Estimated by a model fitted to DFT

{"formula": "alpha-quartz SiO2", "sg": "P3221", "case": "F on O's site next to Nb on Si's site", "xc": "ML-predicted HSE", "E_bind for (F_O–Nb_Si)[0] from F_O[0] + Nb_Si[0] (energy cost of separating the pair) [eV]": 2.3}
{"formula": "o-HfO2", "sg": "#29", "case": "Lu–Be complex (Lu_Hf–Be_i)", "xc": "ML-predicted HSE", "E_bind for Fermi energy at mid-gap (energy cost of separating the pair) [eV]": 0.52}
{"formula": "theta-Al2O3", "case": "In–Zr complex (In_Al–Zr_Al)", "xc": "ML-predicted HSE", "remark": "shallow levels aren't counted", "donor level (+/0) below Ec [eV]": 1.28}
{"formula": "4H-SiC", "sg": "P63mc", "case": "P on C's site next to Sb on Si's site", "xc": "ML-HSE", "E_bind for (P_C–Sb_Si)[0] from P_C[+] + Sb_Si[+] + 2 e⁻ (energy cost of separating the pair) [eV]": 0.18}
{"formula": "monoclinic Ga2O3", "case": "Ti–H complex (Ti_Ga–H_i)", "xc": "ML-predicted HSE", "remark": "shallow levels aren't counted", "double donor level (2+/+) above Ev [eV]": 3.12}